Surrogate-model predictions

Within estimated hybrid DFT (HSE06), a Si–Ti defect pair (Si$_\text{In}$–Ti$_\text{In}$) in ZB indium phosphide is found to have an E$_{bind}$ (energy released on pairing) for Si$_\text{In}^{•}$ + Ti$_\text{In}^{•}$ → (Si$_\text{In}$-Ti$_\text{In}$)$^{••}$ of -0.29 eV.
F on O's site next to interstitial N in rutile SnO2 (space group P42/mnm) was studied in surrogate hybrid DFT (HSE06), where its E$_{bind}$ (energy released on pairing) for neutral defects equals 1.41 eV.
Within surrogate hybrid DFT (HSE06), a Bi–Na defect pair (Bi$_\text{Si}$–Na$_\text{i}$) in silicon-I is found to have an E$_{bind}$ (energy released on pairing) for Bi$_\text{Si}^{×}$ + Na$_\text{i}^{•}$ + e⁻ → (Bi$_\text{Si}$-Na$_\text{i}$)$^{×}$ of 0.18 eV.
Within ML-predicted hybrid DFT (HSE06), an Al–Be defect pair (Al$_\text{Ge}$–Be$_\text{Ge}$) in rutile germanium dioxide (space group No. 136) is found to have an E$_{bind}$ (energy released on pairing) for Fermi energy at mid-gap of -0.69 eV.
P on N's site next to interstitial vanadium (V, which isn't a vacancy) in BN (space group F-43m) was studied in surrogate hybrid DFT (HSE06), where its E$_{bind}$ (energy released on pairing) for Fermi energy at the valence band edge equals 0.07 eV.
An Al–Sr defect pair (Al$_\text{Ga}$–Sr$_\text{Zn}$) in InGaZnO$_{4}$ (IGZO) (space group No. 10) (ordered alloy) was studied in ML-hybrid DFT (HSE06), where its E$_{bind}$ (energy released on pairing) for Fermi energy at mid-gap equals 0.03 eV.
An As–Hf defect pair (As$_\text{In}$–Hf$_\text{In}$) in bixbyite indium oxide (space group No. 206) was studied in ML-predicted hybrid DFT (HSE06), where its E$_{bind}$ (energy released on pairing) for As$_\text{In}^{×}$ + Hf$_\text{In}^{•}$ → (As$_\text{In}$-Hf$_\text{In}$)$^{•}$ equals 0.25 eV.
B on W's site next to a vacancy of W in 2H-WS2 (space group P63/mmc) was studied in ML-hybrid DFT (HSE06), where its E$_{bind}$ (energy released on pairing) for B$_\text{W}^{×}$ + V$_\text{W}^{×}$ → (B$_\text{W}$-V$_\text{W}$)$^{×}$ equals 1.3 eV.